Read every value below as a machine-learned estimate of what the stated method would give, not as a calculation or measurement. Some random noise has been added.

Surrogate r2SCAN minimum segregation energy (interface minus semiconductor interior, at the most favourable site) for Zn substituting for Ge sitting between the TaPd2 film and the Ge(110) surface (remark: an idealized interface): -1.06 eV.
Note on Ge substituting for Si at the interface between ScPd2Ga and Si(001) (remark: an idealized interface): segregation energy (negative when the best interface site is more stable than a site inside the semiconductor) with surrogate r2SCAN is 0.5 eV.
Here the segregation energy per dopant atom for an interface between EuSi2 and Si(001) containing the Ga_Si substitutional defect (remark: an idealized interface) is given by surrogate r2SCAN as -1.2 eV.
System: a single Fe interstitial at the plane of contact between HfGe2 and Si(110) (remark: an idealized interface); functional: surrogate r2SCAN; bulk-to-interface segregation energy: about -1.66 eV.
